Predictions of a model fitted to DFT for known or invented materials

Ba₂MgTeO₆ (P1̄) by ML-HSE06 (remark: without LO-TO splitting) -> highest phonon wavenumber at q = 0 (without LO–TO splitting) 753 1/cm
C15 HfCr₂ by ML-r²SCAN (remark: without LO-TO splitting) -> highest phonon wavenumber at q = 0 (without LO–TO splitting) 317 1/cm